Estimates for ideal, clean interfaces

## Al (111) on a LiZn (111) substrate
surrogate r2SCAN+rVV10 results
work of separation: 1.3 J/m2